Neural-network predictions for known or invented materials (not calculations):

Q: What does an ML model of the study of adsorption in HSE06+D4 (starting from r²SCAN's structures) give for the (110) surface of WFe4Pt in F-43m?
A: The adsorption energy of OH by HSE06+D4 is -1.34 eV.

Q: What does ML-RPBE give for a tetragonal Ge<sub>10</sub>Te<sub>5</sub>Pt<sub>9</sub>Au<sub>6</sub>(111) slab in P4/nmm?
A: The adsorption energy of N by RPBE is 1.18 eV.

Q: What does an ML model of the study of adsorption in HSE06+D4 (starting from r²SCAN's structures) give for a UFe3Ge2(0001) slab in P6_3/mmc, hexagonal?
A: The adsorption energy of O by HSE06+D4 is -2.29 eV.

Task: estimate the ML-RPBE result for a cubic TlBrSe(100) slab in P2<sub>1</sub>3.
Answer: adsorption energy of O by RPBE 2.16 eV

Q: What does ML-RPBE give for a cubic Ba<sub>6</sub>RuPo<sub>2</sub>(100) slab in Fm-3m?
A: The adsorption energy of H by RPBE is -0.59 eV.

Task: estimate the ML model of the study of adsorption in HSE06+D4 (starting from r²SCAN's structures) result for an orthorhombic TaFeP<sub>2</sub>(001) slab in Pnma.
Answer: adsorption energy of H by HSE06+D4 -0.78 eV

Task: estimate the ML-RPBE result for a Nb<sub>4</sub>SiC<sub>3</sub> MAX phase(10-10) slab.
Answer: adsorption energy of S by RPBE -1.84 eV

Q: What does an ML model of the study of adsorption in HSE06+D4 (starting from r²SCAN's structures) give for a cubic ScRh<sub>2</sub>Ga(110) slab in Fm-3m?
A: The adsorption energy of H by HSE06+D4 is -0.99 eV.